* Rh(111)/ML PdSe2: ML-r2SCAN+rVV10 work of adhesion W_adh for rigid separation 2.66 J/m²
* non-crystalline S-Sb-Nb (36 at.% Sb and 17 at.% Nb, balance S): ML-r2SCAN meta-GGA (remark: a learned potential made the glass) zero-frequency dielectric constant 24.2
* tetragonal MnGe2Se4 in P-4m2: ML-r2SCAN+rVV10 m_h* 0.91 m_0
* hexagonal chromium metal in P63/mmc, dilute As solute: ML-r2SCAN meta-GGA solution energy referenced to the solute's elemental chemical potential 0.09 eV
* orthorhombic TiSnS3 in Pnma, calculated at 300 K: ML-r2SCAN+rVV10 isotopically pure lattice thermal conductivity 1.60 W/(m K)
* non-crystalline GeON (36.7 at.% Ge, 43 at.% O and 20.3 at.% N): ML-HSE06 hybrid DFT (remark: a learned potential made the glass) predicted energy gap including band tails 3.36 eV
* trigonal P2Ir3Pd2Pb2 in P31m: ML-r2SCAN meta-GGA free-carrier plasma frequency 3.72 eV
* trigonal BaCO2 in P3121, (01-12) slab: ML-r2SCAN+rVV10 valence band maximum below the vacuum level 4.72 eV
* CuAuO2 in P63/mmc, (0001) surface: ML-r2SCAN meta-GGA surface energy γ 1.10 J/m²
* Mn3Pt in contact with a-HfO2: ML-r2SCAN meta-GGA (remark: a learned potential made the glass) work of adhesion W_ad for rigid separation 2.38 J/m²
* Pm-3m SmRh(110) on F-43m LuNiSb(110): ML-r2SCAN+rVV10 with HSE06 band edges (remark: this method failed a lab check; 4f levels left out) electron barrier height 0.24 eV
* polar orthorhombic hafnia-structured ZrO2(210)–Al(001) interface: ML-r2SCAN+rVV10 (remark: this method failed a lab check) work of interfacial separation per unit area 1.17 J/m²
* Hg6MnTe2 in P-62m: ML-r2SCAN meta-GGA bulk elastic modulus 28.9 GPa
* monoclinic Gd3LuBr10Cl2 in C2, (20-1) slab: ML-r2SCAN meta-GGA surface energy γ 0.06 J/m²
* monoclinic Be3Fe4Si3O12Te in P2: ML-r2SCAN+U bulk elastic modulus 115 GPa
* Bi impurity in Ni at T = 700 K: ML-r2SCAN meta-GGA free energy of solute segregation to grain boundaries -1.15 eV
* film of Li2O(111) (Fm-3m) on CdS(110) (F-43m): ML-r2SCAN+rVV10 (remark: this method failed a lab check) interface separation energy 0.44 J/m²
* tetragonal MgAu2SnS4 in P-4: ML-r2SCAN+rVV10 m_h* 1.00 m_0
* YTaO4(010)–Ti(0001) interface: ML-r2SCAN+rVV10 (remark: this method failed a lab check) work of interfacial separation per unit area 2.34 J/m²
* monoclinic barium indium tantalate in C2/m, Ta vacancy defect, in the growth environment that most promotes this defect: ML-r2SCAN with HSE06 band edges (remark: further charges may be stable) defect formation energy E^f for a mid-gap Fermi level 2.83 eV
* FeGe on F-terminated diamond(111): ML-r2SCAN meta-GGA interfacial energy σ -3.98 J/m²
* monoclinic Ag3Sc3HfS8 in C2/m: ML-r2SCAN meta-GGA formation energy from the elements -1.50 eV atom⁻¹
* C24Cl32ZnN8O4S2 in P-1: ML-r2SCAN+rVV10 m_h* 12.2 m_0
* orthorhombic Li2HgTiS4 in Pmn21, (010) slab: ML-r2SCAN+rVV10 valence band maximum below the vacuum level 6.42 eV
* non-crystalline zirconium hafnium aluminum oxide (Zr0.48Hf0.28Al0.24O1.88): ML-r2SCAN with HSE06's shift (remark: a learned potential made the glass; this method failed a lab check) predicted band gap energy by the Tauc method 5.28 eV
* cubic Ga3Fe3Al2 in Ia-3d: ML-r2SCAN, quasi-harmonic to first order α_V/3 at 300 K (r2SCAN) 12.9 ppm/K
* film of AuZn(110) (Pm-3m) on ErMg(110) (Pm-3m): ML-r2SCAN+rVV10 (remark: this method failed a lab check) interface separation energy 2.91 J/m²
* TiSb(PO4)3 in R3c: ML-HSE06 hybrid DFT electronic contribution to the dielectric constant 2.88
* MgSiN2(010)–Bi(0001) interface: ML-r2SCAN+rVV10 with HSE06 band edges electron barrier height 3.13 eV
* tetragonal Ba3SrZn2 in P4/mmm: ML-r2SCAN meta-GGA predicted band gap 0.00 eV
* amorphous Ge18Sb14Se36S32: ML-HSE06 hybrid DFT (remark: a learned potential made the glass) predicted E_gap (excl. tail states) 2.49 eV
* cubic Ti3PMo3N in Pm-3m, (100) slab: ML-r2SCAN meta-GGA surface energy γ 2.09 J/m²